* monoclinic Rb2SnTe4 (C2/m): ML-r²SCAN+rVV10 K_0 14.6 GPa
* amorphous Al82Hf12Si6 oxynitride with 26% N: ML-r²SCAN with HSE06's shift (remark: a learned potential made the glass; this method failed a lab check) predicted optical band gap E_g from the Tauc plot 4.69 eV
* glassy Al0.96Hf0.04O1.52: ML-r²SCAN with HSE06's shift (remark: a learned potential made the glass; this method failed a lab check) predicted optical band gap E_g from the Tauc plot 5.77 eV
* Al0.75Ga0.25P/InAs0.5625P0.4375 on InP(001): ML-HSE06 + SOC (remark: this method failed a lab check) band offset VBM(Al0.75Ga0.25P) − VBM(InAs0.5625P0.4375) -0.36 eV
* interface between VPt and BeTe(001): ML-r²SCAN with HSE06 band edges (remark: this method failed a lab check) Schottky barrier Φ_n 2.10 eV
* orthorhombic Y2BiInO7 (C222_1), (110) surface, from the bulk band edges: ML-HSE06 hybrid DFT IP 7.12 eV
* trigonal SrCd2As2 (P-3m1): ML-r²SCAN and r²SCAN+rVV10 ion-clamped dielectric constant 11.2
* interface between YGa and c-BN(001): ML-r²SCAN with HSE06 band edges (remark: this method failed a lab check) Schottky barrier Φ_n 3.18 eV
* 1L-SnO/Pt(111) interface: ML-r²SCAN+rVV10 unrelaxed separation energy per unit area 2.43 J/m2
* Ti3Hf/amorphous SiO2: ML-r2SCAN meta-GGA (remark: a learned potential made the glass; this method failed a lab check) effective workfunction Φ_eff 3.73 eV
* monoclinic TlLa2LuSi2O10 (C2/c), (100) surface: ML-r2SCAN meta-GGA IP 6.31 eV
* bcc chromium, dilute Zn solute: ML-r2SCAN meta-GGA solution enthalpy referenced to the pure solute element 0.48 eV
* largely disordered Lu3Nb/amorphous HfSiO4: ML-r2SCAN meta-GGA (remark: a learned potential made the glass; this method failed a lab check) effective workfunction Φ_eff 3.64 eV
* rhombohedral Sc3Ni8Cu (R3m), Sc and Ni on each other's sites, charge: 0: ML-r2SCAN meta-GGA close anti-site pair energy 1.54 eV
* cubic ordered Mg0.75Zn0.25Te (P-43m): ML-HSE06 hybrid DFT predicted E_g 2.80 eV
* Ga0.375In0.625As/In0.75Ga0.25As0.625Sb0.375 heterojunction (substrate: InP(001)): ML-HSE06 + SOC (remark: this method failed a lab check) band offset CBM(In0.75Ga0.25As0.625Sb0.375) − CBM(In0.625Ga0.375As) 0.15 eV